Rough figures, taken from calculations and perturbed at random

| formula | symmetry | case | method | remark | result |
|---|---|---|---|---|---|
| ZnS | - | interstitial Al atoms with charge +1, zinc-blende | approximate r2SCAN | - | long-range migration barrier (in all three dimensions) 1.36 eV |
| bulk hexagonal BN | - | complex of a C atom occupying a N site and Si substituting for B | approximate HSE06 | C_N–Si_B(-2) may not be converged | complex binding energy, C_N(-1) + Si_B(-1) → C_N–Si_B(-2) -0.09 eV |
| monoclinic ZrO2 | - | La substituting for Zr paired with a N_O substitution | approximate HSE06 | the host may rearrange around La_Zr–N_O(+6); La_Zr–N_O(+6) may not be converged; the host may rearrange around La_Zr–N_O(+5); La_Zr–N_O(+5) may not be converged | +6/+5 level below the conduction band minimum 5.22 eV |
| wurtzite ZnO | - | first-neighbour pair formed by substitutional Cl on the O site and Ag at a site normally held by Zn | approximate HSE06 | - | fixed-charge binding energy (q = +1) 0.58 eV |
| Si-I | - | Ge on Si's site next to In on Si's site | approximate HSE06 | - | binding energy (positive if they attract) (Fermi level at the conduction band's bottom) 0.05 eV |
| InGaZnO4 | P2/m | nearest-neighbor pair of a missing O atom and Al substituting for Zn, an ordered alloy | approximate HSE06 | - | binding energy (positive if they attract) (Al_Zn(+1) + v_O(0) → Al_Zn–v_O(+1)) -0.44 eV |
| wurtzite AlN | P63mc | Hf on Al's site next to Zn on Al's site | approximate HSE06 | - | binding energy evaluated at the valence band's top 0.19 eV |
| alpha-quartz SiO2 | P3221 | F_O-N_O complex | approximate HSE06 | F_O–N_O(0) has rearranged away from the named sites | E_C − ε(0/-2) 0.44 eV |
| α-Al2O3 | - | complex of substitutional F on the O sublattice and a Hf atom occupying an Al site | approximate HSE06 | - | ε(-1/-2) above the valence band maximum 7.4 eV |
| wurtzite GaN | - | Be on Ga's site | approximate HSE06 | - | 0/-1 level relative to the VBM 0.65 eV |
| 4H-SiC | - | nearest-neighbour configuration of F at an interstitial site and an interstitial O atom | approximate HSE06 | - | binding energy (positive if they attract) (F_i(-1) + O_i(0) → F_i–O_i(-1)) 1.54 eV |
| monoclinic HfO2 | - | complex of the Sr-on-Hf substitution and Ca on the Hf sublattice at nearest-neighbour separation | approximate HSE06 | - | binding energy of the -4 complex -0.83 eV |